Neural-network predictions for materials that may not exist.

Formula, Symmetry, Method, Energy width ΔE of the hyperbolic window [eV]
IrAl3Ga3, P21/m, ML-DFT (r2SCAN), 0.000
Ni2Pd8Cu, C2/m, ML-DFT (r2SCAN), 0.000